Estimated by a model fitted to DFT

4H-SiC, Ge-on-Si substitution directly beside one Cu atom in an interstitial position | ML-estimated HSE06 | binding energy associated with Ge_Si(0) + Cu_i(-1) → Ge_Si–Cu_i(-1): 0.04 eV
polar orthorhombic HfO2, N interstitial carrying total charge +3 | ML-estimated r2SCAN | migration barrier: 0.94 eV
silicon, chlorine interstitial next to an extra, interstitial copper atom | surrogate HSE06 (remark: shallow levels aren't counted) | energy of the +1/0 transition above the valence band top: 0.7 eV
theta-Al2O3, Mo_Al-Co_i pair | estimated HSE06 | binding energy (positive if they attract) (Mo_Al(0) + Co_i(+1) → Mo_Al–Co_i(+1)): 0.45 eV
wurtzite GaN, C_N-Ca_Ga complex | surrogate HSE06 (remark: shallow levels aren't counted) | thermodynamic charge transition level (+2/0) from the valence band: 0.8 eV